Approximate values: calculated results with some random noise added.

Applied to Ge on Al's site in alpha-Al2O3 (R-3c) (remark: some electrons of Ge_Al(-3) may be the host's own), approximate r²SCAN gives the metastable (2-/3-) thermodynamic transition level above the valence band edge as 7.11 eV.
For a N–Y defect pair (N_i–Y_Al) in wurtzite aluminum nitride, the approximate r²SCAN metastable (2-/3-) thermodynamic transition level above the valence band edge is about 3.18 eV.
Result for a La–Ge defect pair (La_Al–Ge_Al) in sapphire (aluminum oxide), approximate r²SCAN level, metastable (+/0) thermodynamic transition level above the valence band edge: about 4.88 eV.
Checked the approximate r²SCAN metastable (2+/+) thermodynamic transition level above the valence band edge for a Si–Si defect pair (Si_Y–Si_Y) in cubic yttria (Ia-3, #206) and got about 4.06 eV.
The approximate r²SCAN result for the metastable (5+/4+) thermodynamic transition level above the valence band edge of a N–Ge defect pair (N_O–Ge_La) in A-type lanthana (remark: Ge_La–N_O(+5) may not be converged) is 1.01 eV.
The short answer is that the approximate r²SCAN metastable (-/2-) thermodynamic transition level above the valence band edge for a vacancy–La defect pair (V_Ti–La_Sr) in tetragonal STO (remark: sensitive to the host's soft mode; the perfect host can distort, which the reference lacks; La_Sr–v_Ti can rearrange into a lower defect) is about 0.79 eV.
What does approximate r²SCAN give for the metastable (0/-) thermodynamic transition level above the valence band edge of Si incorporated on the La sublattice (Si_La) in hexagonal lanthana (P-3m1, #164)? about 3.9 eV.
The approximate PBE0 prediction for the metastable (+/0) thermodynamic transition level above the valence band edge of interstitial O in HfO2 (Pca21) is about 1.47 eV.
The metastable (-/2-) thermodynamic transition level above the valence band edge obtained with approximate r²SCAN for a H–La defect pair (H_i–La_Hf) in hafnium silicate (I4_1/amd, #141) is about 2.60 eV.
According to approximate HSE, the metastable (0/-) thermodynamic transition level above the valence band edge for P incorporated on the Si sublattice (P_Si) in zircon (ZrSiO4) equals about 5.49 eV.
According to approximate r²SCAN, the metastable (+/0) thermodynamic transition level above the valence band edge for a H–N defect pair (H_i–N_O) in bixbyite indium(III) oxide (Ia-3, #206) equals about 0.04 eV.
Applied to a vacancy–Hf defect pair (V_La–Hf_Al) in rhombohedral perovskite LAO (remark: the host may rearrange around Hf_Al–v_La(0)), approximate PBE0 gives the metastable (+/0) thermodynamic transition level above the valence band edge as about 0.6 eV.
